Calculated results with some random noise added

When O migration by the interstitial mechanism in SiC (P63mc) (4H, charge -2) is calculated with approximate r2SCAN, the kinetic barrier to long-range diffusion (within the (0 0 1) plane) is 2.91 eV.